Estimates for ideal, clean interfaces

Task: estimate the ML-r²SCAN+rVV10 result for Ag2GeS3(100) [Cmc21]/MoTe2(0001) [P63/mmc].
Answer: work of separation 0.3 J/m²